Machine-learning estimates, not calculations

F-43m AlSb(100) on P4/nmm BaHCl(101) was studied in ML-predicted r²SCAN+rVV10, where its separation work equals 0.8 J/m^2.

Within ML-predicted r²SCAN+rVV10, a Ce(001) coating on WB(110) (α-MoB type) (remark: this method has passed no lab check, and failed one on pairs that react) is found to have an ideal work of separation (W_sep) of 3.4 J/m^2.

Within ML-predicted r²SCAN+rVV10, AuSn(10-10) on MoSe2(0001) (remark: this method failed a lab check: work of separation) is found to have a separation work of 0.5 J/m^2.

Pt2Si(100) on TiW(111) [bcc (111)] was studied in ML-predicted r²SCAN+rVV10, where its separation work equals 5 J/m^2.

Within ML-predicted r²SCAN+rVV10, SiS2(010) on WO3(001) is found to have a separation work of 0.2 J/m^2.

P4/nmm InBi(001) on P63/mmc Ru(0001) was studied in ML-predicted r²SCAN+rVV10, where its separation work equals 2.2 J/m^2.

Within ML-predicted r²SCAN+rVV10, Er(0001) on Os(0001) is found to have a separation work of 4.4 J/m^2.

hexagonal Co(10-10) on YGa2(0001) was studied in ML-predicted r²SCAN+rVV10, where its separation work equals 3.2 J/m^2.